orthorhombic LaCuSe<sub>2</sub> (lanthanum copper selenide) [Pnma, #62] | ML-r²SCAN | predicted band gap: 1.49 eV
Pt(111) on B-ended ZrB2(0001) (aluminium diboride structure) | ML-r2SCAN+rVV10 (remark: this method failed a lab check) | work of separation: 4.68 J/m²
monoclinic In<sub>6</sub>Sc<sub>4</sub>Ge<sub>5</sub>SbC<sub>2</sub> [C2, #5] | ML-PBEsol | bulk modulus: 73 GPa
CaCd<sub>2</sub>Sb<sub>2</sub> (0001) on a Cs<sub>2</sub>O (10-14) substrate, lattice match 3 | ML-r2SCAN+rVV10 with HSE06 band edges | valence offset (film less substrate): 1.23 eV
a-As<sub>0.6</sub>Te<sub>0.4</sub> | ML-r2SCAN+D3 (remark: a learned potential made the glass) | predicted gap without tail states: 1.06 eV
tetragonal Y<sub>2</sub>Bi intermetallic [I4/mmm, #139], (001) face | ML-r2SCAN+rVV10 | work function: 2.71 eV
a-In<sub>2</sub>O<sub>3</sub>-GeO<sub>2</sub>-SnO<sub>2</sub> (37 mol% GeO<sub>2</sub> and 26 mol% SnO<sub>2</sub>, balance In<sub>2</sub>O<sub>3</sub>) | ML-r2SCAN+rVV10 (remark: a learned potential made the glass) | density: 6.20 g/cm³
cubic InLa<sub>2</sub>H<sub>3</sub>N<sub>4</sub> [F-43m, #216], temperature: 300 | ML-r2SCAN+rVV10 | mean lattice thermal conductivity with one isotope of each element at 300 K by the Boltzmann equation in r2SCAN: 5.3 W/(m K)
junction between GaP<sub>0.25</sub>Sb<sub>0.75</sub> and GaAs grown on InP(001) | ML-HSE06 + spin-orbit coupling (remark: this method failed a lab check) | hole barrier from the first layer into the second: 0.37 eV
Sc<sub>2</sub>ZnSe<sub>4</sub> spinel, lithium in an interstitial position, growth conditions giving the lowest defect formation energy | ML-r2SCAN with HSE06 band edges (remark: further charges may be stable) | formation energy with Fermi level in mid gap: -0.38 eV
rhombohedral CeZr<sub>4</sub>Se<sub>8</sub> (cerium zirconium selenide) [R-3m, #166] | ML-r2SCAN+rVV10 | bulk modulus: 49.2 GPa
monoclinic Al<sub>2</sub>Si<sub>2</sub>Ge<sub>4</sub>Te<sub>3</sub>S<sub>4</sub> [Cc, #9] | ML-r2SCAN+rVV10 | mean lattice thermal conductivity with one isotope of each element at 300 K by the Boltzmann equation in r2SCAN: 4.5 W/(m K)